Approximate values from a learned model for real and hypothetical materials (not simulated directly):

When ordered Cd$_{0.25}$Hg$_{0.75}$Te$_{0.25}$S$_{0.75}$ (Pmn2$_{1}$, #31) is calculated with ML-r2SCAN+rVV10, the shear modulus μ is 13 GPa.
We ran ML-r2SCAN+rVV10 on rhombohedral Bi5Sn3Tb (R3m) (remark: 4f levels left out) and found that its predicted VBM–CBM gap is 0.0 eV.
We ran ML-r2SCAN, from the Fermi surface on Ta$_{2}$NbSn$_{3}$Pd$_{12}$ (R3m, #160) and found that its mean intraband plasma frequency is 2.6 eV.
When trigonal Al2NdGe2 (P-3m1) is calculated with ML-DFT (r2SCAN), the bulk modulus is 76 GPa.
We ran ML-r2SCAN and r2SCAN+rVV10 on Ca$_{2}$MgSi$_{2}$SnAs$_{4}$P$_{2}$ (C2/m, #12) and found that its high-frequency dielectric constant is 10.
We ran ML-r2SCAN+U on Tl$_{2}$NaNiF$_{6}$ (I4/mmm, #139) (remark: without LO-TO splitting) and found that its ω$_{max}$(Γ) is 507 1/cm.
We ran ML-r2SCAN, averaged at 300 K, over all directions on KAc$_{6}$In$_{2}$Pd$_{2}$S$_{15}$ (P$\bar{1}$, #2) and found that its avg. m$_{h}$* is 6 m_e.
When amorphous silicon zirconium oxynitride (Si$_{0.51}$Zr$_{0.49}$O$_{1.381}$N$_{0.413}$) is calculated with ML-r2SCAN with HSE06's shift (remark: a learned potential made the glass; this method failed a lab check), the predicted E$_{Tauc}$ is 4.1 eV.
We ran ML-DFT (r2SCAN) on a dilute Zn solute in Al (Fm-3m) and found that its heat of solution ΔH$_{sol}$ from the pure element is 0.2 eV.
We ran ML-r2SCAN+rVV10 on the Cu$_{3}$Au (111)/LaAlO$_{3}$ (11$\bar{2}$0) interface (remark: this method failed a lab check) and found that its interfacial work of separation is 1.0 J/m^2.
When the In$_{0.5}$Ga$_{0.5}$As$_{0.6875}$Sb$_{0.3125}$/Al$_{0.375}$Ga$_{0.625}$As interface, strained to GaSb (001) is calculated with ML-HSE06 + SOC (remark: this method failed a lab check), the conduction band lineup (Al$_{0.375}$Ga$_{0.625}$As measured from In$_{0.5}$Ga$_{0.5}$As$_{0.6875}$Sb$_{0.3125}$) is 0.3 eV.
We ran ML-DFT (r2SCAN) on LaNO$_{4}$ (Cm, #8) and found that its electronic part of the relative permittivity at the r²SCAN level is 3.1.
We ran ML-r2SCAN+U and HSE06 on KFe$_{3}$(SeS$_{4}$)$_{2}$(SH)$_{6}$ (R$\bar{3}$m, #166) and found that its static k value is 8.
When the a-SiO$_{2}$/a-HfO$_{2}$ interface with Mg–W oxide interlayer (cation ratio 50:50, total cation dose 3.6×10¹⁴ cm⁻²) is calculated with ML-DFT (r2SCAN) (remark: a learned potential made the glass; this method failed a lab check; the HfO2 is largely crystalline), the ΔV$_{th}$ is -0.20 V.
When Se$_{Sn}$ in tin diselenide (P$\bar{3}$m1, #164) is calculated with ML-DD-RSH-CAM (remark: further charges may be stable), the trap level E$_{t}$ − E$_{v}$ (+1/0) is 0.2 eV.
We ran ML-r2SCAN+rVV10 on Cu$_{3}$NbS$_{4}$ (110) (P$\bar{4}$3m) covered by CaO$_{2}$ (001) (I4/mmm) (remark: this method failed a lab check) and found that its interfacial work of separation is 0.6 J/m^2.